Estimated by a model fitted to DFT

Compound & Symmetry & System & Functional & Remark & Result \\
\hline
4H-SiC & P63mc & F on C's site next to Mo on C's site & ML-estimated hybrid DFT (HSE06) & - & pair binding energy for $\mathrm{F_{C}}$′ + $\mathrm{Mo_{C}}^{×}$ → ($\mathrm{F_{C}}$–$\mathrm{Mo_{C}}$)′ (> 0 is attractive) 2.06 eV \\
alpha-Al$_2$O$_3$ & R-3c, no. 167 & C–As complex ($\mathrm{C_{Al}}$–$\mathrm{As_{Al}}$) & surrogate hybrid DFT (HSE06) & shallow levels aren't counted & trap level E$_t$ − E$_v$ (+3/+1) 3.23 eV \\
monoclinic HfO$_2$ & - & Ni–vacancy complex ($\mathrm{Ni_{i}}$–$\mathrm{Va_{O}}$) & ML-hybrid DFT (HSE06) & - & pair binding energy for neutral pair from neutral constituents (> 0 is attractive) 1.09 eV \\
GaN & - & N–Ga complex ($\mathrm{N_{i}}$–$\mathrm{Ga_{i}}$) & ML-predicted hybrid DFT (HSE06) & - & pair binding energy for $\mathrm{Ga_{i}}^{••}$ + $\mathrm{N_{i}}^{•}$ → ($\mathrm{Ga_{i}}$–$\mathrm{N_{i}}$)$^{•••}$ (> 0 is attractive) 1.03 eV \\